ML-r2SCAN+U predicts that a vanadium(III) fluoride(111̄) slab (C2/c) (from the bulk band edges) has a valence band maximum below the vacuum level of 7.19 eV.
ML-DFT-r2SCAN predicts that a Mo₇Mg₅N₁₈(011̄3) slab (P3) has a specific surface energy of 1.16 J/m².
ML-DFT-r2SCAN predicts that the (001) surface of LaCo2Ag12MoPd14 (I-4m2) has a work function Φ of 4.30 eV.
ML-r2SCAN+rVV10 with HSE06 band edges predicts that monolayer α-In2Se3 (tetrahedral In down) on Sb(0001) (remark: this method failed a lab check) has a Schottky barrier Φ_n of 0.42 eV.